Read every value below as a machine-learned estimate of what the stated method would give, not as a calculation or measurement. Some random noise has been added.

For the interface between Cu (001) and B-terminated TaB2 (0001) containing O at 0.60 monolayer coverage (remark: not checked against measurements), the ML-estimated DFT (r2SCAN) work of adhesion (energy per area to part the interface into relaxed surfaces, leaving the impurity where the energy is lower) is 0.9 J m-2.
For the V (110)/YOF (0001) boundary decorated with F at a dose of 1.2e15 cm^-2 (remark: this method failed a lab check: a work of adhesion's change between two substrates), ML-estimated r²SCAN+rVV10 gives the relaxed separation work (lower of the values for leaving the impurity on the film or on the substrate) as 0.5 J m-2.
As for the Au (111)/Ti-terminated Ti2SC (0001) junction incorporating F at an areal density of 11.3 nm^-2 (remark: not checked against measurements), the relaxed work of adhesion with ML-estimated DFT (r2SCAN) comes out at 0.0 J m-2.
The relaxed work of separation (cost per unit area of detaching the film, with the impurity on the more favourable face) for the In (101)/baddeleyite-structured ZrO2 (001) stack with H at a coverage of 0.47 ML between the layers (remark: not checked against measurements), according to ML-estimated DFT (r2SCAN), is 0.2 J m-2.
The ML-estimated r²SCAN+rVV10 relaxed work of adhesion for an interface holding S at a coverage of 1.29 ML between In (101) and Al-terminated Ti2AlN (0001) (remark: this method has passed no lab check, and failed one on pairs that react) is 1.7 J m-2.
In ML-estimated DFT (r2SCAN), the work of separation (relaxed, with the impurity staying on whichever surface gives the lower energy) associated with In (101)/NbB (010) with O at 2.6 atoms per nm² between film and substrate (remark: not checked against measurements) is about 2.11 J m-2.
